These calculated values have been blurred a little, so none is exact

At the approximate hybrid DFT (HSE06) level, Al on Si's site next to Si on C's site in 4H-SiC [P63mc] shows a (-/0) acceptor level above the valence band of 1.55 eV. According to approximate hybrid DFT (HSE06), Ca on Ga's site next to Cd on Ga's site in wurtzite GaN [P63mc] has a (0/+) donor level above the valence band of -0.27 eV.